Compound & Space group & System & Theory & Change of net moment [μB] \\
\hline
Mo3Zn & Pm-3n & neutral Mo vacancy, Mo-rich & ML-DFT (r2SCAN) & -0.01 \\
YMo$_{6}$S$_{8}$ & R-3, rhombohedral & neutral point defect V$_{\mathrm{Y}}$, Y-rich & ML-DFT (r2SCAN) & 0.00 \\
Co$_{5}$ZnIr$_{2}$B$_{2}$ & P4/mbm, tetragonal & neutral point defect V$_{\mathrm{B}}$, B-rich & ML-DFT (r2SCAN) & 1.46 \\
AlSiP3O11 & R-3c & neutral O vacancy, O-rich & ML-DFT (r2SCAN) & 0.00 \\
Pt5ZnLa & P4/mmm & neutral Zn vacancy, Zn-rich & ML-DFT (r2SCAN) & 0.00 \\
calcium orthovanadate (Ca$_{3}$V$_{2}$O$_{8}$) & R-3m, rhombohedral & neutral point defect v$_{\mathrm{O}}$, O-rich & ML-DFT (r2SCAN) & 0.01 \\
Ba3La2O6 & I4/mmm & neutral O vacancy, O-rich & ML-DFT (r2SCAN) & 0.00 \\
Al$_{3}$ONS$_{2}$ & C2/m, monoclinic & neutral point defect V$_{\mathrm{S}}$, S-rich & ML-DFT (r2SCAN) & 0.01 \\